Machine-learning estimates, not calculations

rutile GeO2, interstitial cobalt diffusion, q=+2 by surrogate HSE06 => migration barrier 0.6 eV
anatase (TiO2), defect pair of a sulfur atom occupying an oxygen lattice site and a scandium atom occupying a titanium lattice site by ML-estimated HSE06 => binding energy (positive if they attract) (between neutral defects) 1.05 eV
diamond (C), defect pair of a substitutional phosphorus atom and a sodium interstitial by ML-estimated HSE06 => binding energy (positive if they attract) (P_C(+1) + Na_i(+1) → P_C–Na_i(+2)) -1.38 eV
diamond cubic Si, defect pair of a manganese interstitial and a native silicon interstitial by ML-estimated HSE06 (remark: shallow levels aren't counted) => transition level above valence band (0/-1) 1.13 eV
zinc-blende CdTe, interstitial carbon diffusion, q=0 by ML-predicted HSE06 => migration barrier 0.92 eV
BN (F-43m), Cl on N's site next to interstitial Li by surrogate HSE06 => binding energy (positive if they attract) (Cl_N(0) + Li_i(+1) → Cl_N–Li_i(+1)) 2.02 eV
alpha-quartz SiO2 (P3221), defect pair of an iron atom occupying a silicon lattice site and a lithium interstitial by ML-HSE06 => binding energy (positive if they attract) (Fe_Si(0) + Li_i(+1) → Fe_Si–Li_i(+1)) 0.15 eV
baddeleyite (ZrO2), defect pair of a carbon atom occupying a zirconium lattice site and an iron interstitial by estimated HSE06 (remark: shallow levels aren't counted) => transition level above valence band (+1/0) 3.36 eV
WC-type TaN, nitrogen-vacancy-assisted migration of nitrogen-site selenium by ML-r2SCAN => migration barrier 5.21 eV
β-Ga2O3, defect pair of a beryllium atom occupying a gallium lattice site and a cobalt interstitial by estimated HSE06 => binding energy (positive if they attract) (between neutral defects) 4.03 eV
wurtzite AlN (P63mc), defect pair of a silver atom occupying an aluminum lattice site and an arsenic atom occupying a nitrogen lattice site by ML-predicted HSE06 => binding energy (positive if they attract) (between neutral defects) 2.19 eV
2H-WS2 (P63/mmc), Hf on W's site next to K on W's site by ML-HSE06 (remark: shallow levels aren't counted) => transition level above valence band (0/-1) 0.26 eV
sapphire (Al2O3), defect pair of a silver atom occupying an aluminum lattice site and a lanthanum atom occupying an aluminum lattice site by ML-estimated HSE06 (remark: shallow levels aren't counted) => transition level below conduction band (0/-1) 6.48 eV
zinc-blende InP (F-43m), Ca on In's site next to P on In's site by estimated HSE06 => binding energy (positive if they attract) (between neutral defects) 1.59 eV
β-Si3N4 (P63/m), Na on Si's site next to Zr on Si's site by ML-HSE06 (remark: shallow levels aren't counted) => transition level above valence band (0/-1) 0.9 eV
cubic Y2O3 (Ia-3), defect pair of a silicon atom occupying an yttrium lattice site and a tungsten atom occupying an yttrium lattice site by ML-estimated HSE06 (remark: shallow levels aren't counted) => transition level below conduction band (-2/-3) 0.1 eV